Within ML-r²SCAN+rVV10 with HSE06 band edges, the O_{Te} defect in monoclinic AgInTeSe (Cc, No. 9) (Δμ at the growth limit of lowest defect ΔHf) (remark: further charges may be stable) is found to have an energy of defect formation with the Fermi level at the gap centre of 1.47 eV. Sn on In's site in BiInS3 (Pnma) (in the growth that favours it most) was studied in ML-r²SCAN+rVV10 with HSE06 band edges (remark: further charges may be stable), where its energy of defect formation with the Fermi level at the gap centre equals -0.19 eV.